ML estimates for real and hypothetical materials (not first-principles results).

Q: What does ML-r2SCAN with spin–orbit coupling give for As<sub>7</sub>H<sub>13</sub>NO<sub>4</sub> (Pc, no. 7)?
A: The SOC-induced valence-band spin splitting is 0.65 meV.